Estimates for ideal, clean interfaces

At the ML-estimated r2SCAN+rVV10 level, R-3m PdCoO2(0001) on P63mc ZnS(10-10) [4H polytype] (remark: this method failed a lab check: work of separation) shows a work per unit area to separate the interface into two free surfaces of 2.22 J m⁻².

At the ML-estimated r2SCAN+rVV10 level, Nb(110) [Im-3m] deposited on ScPtSb(100) [F-43m] (remark: this method failed a lab check: work of separation) shows a work per unit area to separate the interface into two free surfaces of 2.52 J m⁻².